Estimated by a model fitted to DFT

Au (111) in contact with Ta2O5 (110)
functional: ML-estimated r2SCAN+rVV10
remark: this method failed a lab check: a work of adhesion's change between two substrates
work of separation: 0.73 J/m^2

TaN (10-10) [P-6m2]/Ti2O (0001) [P-3m1] interface
functional: ML-estimated r2SCAN+rVV10
work of separation: 4.69 J/m^2

Cu2CdGeSe4 (001) [I-42m]/ThOTe (001) [P4/nmm] interface
functional: ML-estimated r2SCAN+rVV10
work of separation: 0.49 J/m^2

Fm-3m PbSe(100) on Fm-3m BaS(100)
functional: ML-estimated r2SCAN+rVV10
work of separation: 0.81 J/m^2

P63/mmc Ti(10-11) on 4H SiC(10-10)
functional: ML-estimated r2SCAN+rVV10
remark: this method failed a lab check: work of separation
work of separation: 4.87 J/m^2

P63/mmc Sr(0001) on P63mc Ru7B3(0001)
functional: ML-estimated r2SCAN+rVV10
work of separation: 2.81 J/m^2

ScPt3 (111) [Pm-3m]/Ta2O5 (100) [C2/c] interface
functional: ML-estimated r2SCAN+rVV10
remark: this method failed a lab check: work of separation
work of separation: 1.69 J/m^2

LaZn5 (10-10) [P6/mmm]/La2Si2O7 (001) [P21/c] interface
functional: ML-estimated r2SCAN+rVV10
remark: this method failed a lab check: work of separation
work of separation: 1.32 J/m^2

PtCoO2 (01-12) [R-3m]/Au (100) [Fm-3m] interface
functional: ML-estimated r2SCAN+rVV10
work of separation: 1.74 J/m^2

CoSi (110) [P213]/Sb2Te (0001) [P-3m1] interface
functional: ML-estimated r2SCAN+rVV10
work of separation: 0.84 J/m^2

Ta (111) [Im-3m]/InGaP2 (100) [P-4m2] [zincblende (110)] interface
functional: ML-estimated r2SCAN+rVV10
remark: this method failed a lab check: work of separation
work of separation: 3.55 J/m^2

HoTl (111) [Pm-3m]/CaCN2 (01-12) [R-3m] interface
functional: ML-estimated r2SCAN+rVV10
remark: this method failed a lab check: work of separation
work of separation: 0.84 J/m^2

Cu(001) on SnO2(100) (rutile structure)
functional: ML-estimated r2SCAN+rVV10
remark: this method failed a lab check: a work of adhesion's change between two substrates
work of separation: 1.41 J/m^2

Pd7Se4 (100) [P21212]/NaMgF3 (010) [Pnma] interface
functional: ML-estimated r2SCAN+rVV10
remark: this method failed a lab check: work of separation
work of separation: 0.48 J/m^2

Ga2AsP (112) [P-4m2] [zincblende (110)]/KH (110) [Fm-3m] interface
functional: ML-estimated r2SCAN+rVV10
work of separation: 1.26 J/m^2

GeTe (110) [Fm-3m]/LaOBr (001) [P4/nmm] interface
functional: ML-estimated r2SCAN+rVV10
work of separation: 0.3 J/m^2

Pm-3m Ti3InN(100) on Pnnm FeSe2(101)
functional: ML-estimated r2SCAN+rVV10
remark: this method failed a lab check: work of separation
work of separation: 2.7 J/m^2

Nb4O5 (100) [P42/nmc]/VTc (110) [Pm-3m] interface
functional: ML-estimated r2SCAN+rVV10
work of separation: 3.93 J/m^2

PaAs2 (001) [P4/nmm]/CsHgF3 (100) [Pm-3m] interface
functional: ML-estimated r2SCAN+rVV10
remark: this method failed a lab check: work of separation
work of separation: 2.65 J/m^2

Al3Sc (111) in contact with brookite-type TiO2 (110)
functional: ML-estimated r2SCAN+rVV10
remark: this method failed a lab check: a work of adhesion's change between two substrates
work of separation: 1.6 J/m^2

P42/mnm TaO2(110) on Pnma ZrPtGe(100)
functional: ML-estimated r2SCAN+rVV10
work of separation: 2.4 J/m^2

Fm-3m Fe3Si(110) on P63/mcm Zr5Ge3(10-10)
functional: ML-estimated r2SCAN+rVV10
work of separation: 3.61 J/m^2

I4/mmm HfH2(101) on P6222 NbSi2(10-10)
functional: ML-estimated r2SCAN+rVV10
work of separation: 2.58 J/m^2

RbBr (100) [Fm-3m]/ZnSiO3 (110) [C2/c] interface
functional: ML-estimated r2SCAN+rVV10
work of separation: 0.48 J/m^2

ZnAl2Se4 (001) [I-4]/Ga2AsP (001) [P-4m2] [zincblende (100)] interface
functional: ML-estimated r2SCAN+rVV10
work of separation: 1.92 J/m^2

HfSi (001) [Pnma]/Pt (110) [Fm-3m] interface
functional: ML-estimated r2SCAN+rVV10
work of separation: 5.03 J/m^2

Ta2N (0001) [P-31m]/Nb2AlC (0001) [P63/mmc] interface
functional: ML-estimated r2SCAN+rVV10
work of separation: 5.99 J/m^2

CaAg (010) [Cmcm]/MoTe2 (001) [P21/m] interface
functional: ML-estimated r2SCAN+rVV10
work of separation: 1.13 J/m^2

CuI (100) [F-43m]/Cu2ZnGeTe4 (001) [I-4] interface
functional: ML-estimated r2SCAN+rVV10
work of separation: 0.54 J/m^2

MnPS3 (001) [C2/m]/PbSe (100) [Fm-3m] interface
functional: ML-estimated r2SCAN+rVV10
work of separation: 0.3 J/m^2

Fe2B (001) [I4/mcm]/Co2MnAl (100) [Fm-3m] interface
functional: ML-estimated r2SCAN+rVV10
work of separation: 4.79 J/m^2

Pnnm CrB4(001) on R-3m Bi(0001)
functional: ML-estimated r2SCAN+rVV10
work of separation: 1.3 J/m^2